Surrogate-model predictions

{"compound": "BAs(110) (F-43m) deposited on NaBr(110) (Fm-3m)", "method": "ML-predicted r2SCAN+rVV10", "work of separation (WoS) [J m⁻²]": 0.3}
{"compound": "Co(0001) on MoB2(01−12) (rhombohedral MoB2 structure)", "method": "ML-predicted r2SCAN+rVV10", "remark": "this method has passed no lab check, and failed one on pairs that react", "interfacial cleavage energy [J m⁻²]": 3.7}
{"compound": "LuIr2(110) (Fd-3m) deposited on FeGa3(101) (P42/mnm)", "method": "ML-predicted r2SCAN+rVV10", "remark": "this method failed a lab check: work of separation", "work of separation (WoS) [J m⁻²]": 3.9}
{"compound": "NbB(010) (Cmcm) deposited on NbB2(11-20) (P6/mmm)", "method": "ML-predicted r2SCAN+rVV10", "work of separation (WoS) [J m⁻²]": 4.8}
{"compound": "Au(001) bonded to Li2O(111)", "method": "ML-predicted r2SCAN+rVV10", "remark": "this method failed a lab check: a work of adhesion's change between two substrates", "interfacial cleavage energy [J m⁻²]": 0.8}
{"compound": "Y(0001) bonded to BaF2(110)", "method": "ML-predicted r2SCAN+rVV10", "remark": "this method failed a lab check: a work of adhesion's change between two substrates", "interfacial cleavage energy [J m⁻²]": 0.8}
{"compound": "Ta(110) bonded to TaN-terminated ε-TaN-type TaN(0001)", "method": "ML-predicted r2SCAN+rVV10", "remark": "this method has passed no lab check, and failed one on pairs that react", "interfacial cleavage energy [J m⁻²]": 4.4}
{"compound": "Fm-3m Pd(110) on Fd-3m LaRu2(110)", "method": "ML-predicted r2SCAN+rVV10", "work of separation (WoS) [J m⁻²]": 4.5}
{"compound": "Pm-3m YMg(100) on Pm-3m LaPd3(110)", "method": "ML-predicted r2SCAN+rVV10", "work of separation (WoS) [J m⁻²]": 3.5}
{"compound": "RuAl(110) on RuO2(110) (rutile structure)", "method": "ML-predicted r2SCAN+rVV10", "remark": "this method has passed no lab check, and failed one on pairs that react", "interfacial cleavage energy [J m⁻²]": 3.2}
{"compound": "TaP(001) (I41md) deposited on Sc2C(0001) (P-3m1)", "method": "ML-predicted r2SCAN+rVV10", "work of separation (WoS) [J m⁻²]": 3.2}
{"compound": "NbAu2(11-20) (P6/mmm) deposited on Cu15Si4(110) (I-43d)", "method": "ML-predicted r2SCAN+rVV10", "work of separation (WoS) [J m⁻²]": 3.3}
{"compound": "MgO2H2(0001) (P-3m1) deposited on MgAl2C2(10-11) (P-3m1)", "method": "ML-predicted r2SCAN+rVV10", "work of separation (WoS) [J m⁻²]": 0.8}
{"compound": "Nb2B3(010) (Cmcm) deposited on HfH2(101) (I4/mmm)", "method": "ML-predicted r2SCAN+rVV10", "work of separation (WoS) [J m⁻²]": 3.1}
{"compound": "Co2Si(100) (Pnma) deposited on LiAlGe(110) (F-43m)", "method": "ML-predicted r2SCAN+rVV10", "remark": "this method failed a lab check: work of separation", "work of separation (WoS) [J m⁻²]": 3}
{"compound": "ZnS(110) (F-43m) deposited on LuNbO4(010) (C2/c)", "method": "ML-predicted r2SCAN+rVV10", "work of separation (WoS) [J m⁻²]": 0.5}
{"compound": "WC(10-10) (P-6m2) deposited on Ag4SiO4(111) (P42/n)", "method": "ML-predicted r2SCAN+rVV10", "remark": "this method failed a lab check: work of separation", "work of separation (WoS) [J m⁻²]": 1.5}
{"compound": "P63/mmc Tb(10-11) on P6/mmm TaB2(0001)", "method": "ML-predicted r2SCAN+rVV10", "work of separation (WoS) [J m⁻²]": 4.4}
{"compound": "Ta2Se(001) (P4/nmm) deposited on Al4CO4(010) (Cmc21)", "method": "ML-predicted r2SCAN+rVV10", "remark": "this method failed a lab check: work of separation", "work of separation (WoS) [J m⁻²]": 0.2}
{"compound": "Pd3S(111) (Cmcm) deposited on MoSi2(101) (I4/mmm)", "method": "ML-predicted r2SCAN+rVV10", "work of separation (WoS) [J m⁻²]": 3.7}
{"compound": "Lu(0001) (P63/mmc) deposited on NbN(100) (Fm-3m)", "method": "ML-predicted r2SCAN+rVV10", "work of separation (WoS) [J m⁻²]": 3.1}
{"compound": "ZrNi3(0001) (P63/mmc) deposited on Ca(111) (Fm-3m)", "method": "ML-predicted r2SCAN+rVV10", "work of separation (WoS) [J m⁻²]": 2.4}
{"compound": "CoSi2(111) (Fm-3m) deposited on Cu(110) (Fm-3m)", "method": "ML-predicted r2SCAN+rVV10", "work of separation (WoS) [J m⁻²]": 3.1}
{"compound": "Pd(111) (Fm-3m) deposited on LaOS(111) (Cmce)", "method": "ML-predicted r2SCAN+rVV10", "remark": "this method failed a lab check: work of separation", "work of separation (WoS) [J m⁻²]": 1.4}